Estimates for ideal, clean interfaces

We ran estimated r²SCAN+rVV10 on the ThIr5 (0001)/IrO2 (101) interface and found that its separation work is 3.96 J m⁻².
We ran estimated r²SCAN+rVV10 on the Re (0001)/WTe2 (001) interface and found that its separation work is 1.42 J m⁻².
We ran estimated r²SCAN+rVV10 on the δ-NbN (100)/ZrSi2 (010) interface and found that its separation work is 2.52 J m⁻².
When the Ru (10-10)/YSi (010) interface is calculated with estimated r²SCAN+rVV10, the separation work is 4.17 J m⁻².
When the Y4C5 (110)/IrO2 (101) interface is calculated with estimated r²SCAN+rVV10, the separation work is 3.37 J m⁻².
We ran estimated r²SCAN+rVV10 on the Sr3P2O8 (0001)/KLaTe2 (0001) interface and found that its separation work is 0.52 J m⁻².
When P63/mmc Ru(0001) on Pm-3m ZrIr3(100) is calculated with estimated r²SCAN+rVV10, the separation work is 5.39 J m⁻².
When the B-ended W2B (001)–Mg (0001) interface is calculated with estimated r²SCAN+rVV10 (remark: this method has passed no lab check, and failed one on pairs that react), the ideal work of separation (W_sep) is 2.4 J m⁻².
We ran estimated r²SCAN+rVV10 on the PrCd (100)/Ni3C (11-23) interface and found that its separation work is 3.64 J m⁻².
When the TiH2 (101)/Mo2GaC (0001) interface is calculated with estimated r²SCAN+rVV10, the separation work is 4.33 J m⁻².
We ran estimated r²SCAN+rVV10 on the PbClF (001)/cubic CdS (110) interface and found that its separation work is 0.4 J m⁻².
When the NiO (100)/LiF (100) interface is calculated with estimated r²SCAN+rVV10, the separation work is 1.64 J m⁻².
When the PtSn2 (111)/PdS2 (001) interface is calculated with estimated r²SCAN+rVV10 (remark: this method failed a lab check: work of separation), the separation work is 0.52 J m⁻².
We ran estimated r²SCAN+rVV10 on the Ag2BaS2 (0001)/Bi2O2Se (101) interface and found that its separation work is 0.73 J m⁻².
When the CaS (100)/hexagonal MoS2 (0001) interface is calculated with estimated r²SCAN+rVV10, the separation work is 0.35 J m⁻².
When the VP (10-10)/SrHg (110) interface is calculated with estimated r²SCAN+rVV10, the separation work is 1.58 J m⁻².
When the InGaP2 (112) [zincblende (110)]/Cu2SnS3 (010) interface is calculated with estimated r²SCAN+rVV10, the separation work is 1.63 J m⁻².
We ran estimated r²SCAN+rVV10 on the Ti3Al (10-10)/CsHgF3 (100) interface (remark: this method failed a lab check: work of separation) and found that its separation work is 4.76 J m⁻².
When the C-ended Ti3AlC (001)–Sr (001) interface is calculated with estimated r²SCAN+rVV10 (remark: this method has passed no lab check, and failed one on pairs that react), the ideal work of separation (W_sep) is 1.44 J m⁻².
When Pm-3m TbHg(100) on P4/mbm V3B2(100) is calculated with estimated r²SCAN+rVV10, the separation work is 3.69 J m⁻².
We ran estimated r²SCAN+rVV10 on the BaBiO3 (001)/6H SiC (0001)A interface and found that its separation work is 3.51 J m⁻².